Compound, Space group, Case, Theory, Heat of solution from its element [eV]
Cu, "Im-3m, no. 229", single silver impurity atom, ML-r²SCAN, 0.66
Rh, Fm-3m, dilute Co solute, ML-r²SCAN, 0.16